Calculated results with some random noise added

Formula  Case  Theory  (+/0) thermodynamic transition level below the conduction band edge [eV]
B4 zinc oxide  Ag_Zn  approximate HSE06 hybrid DFT  1.91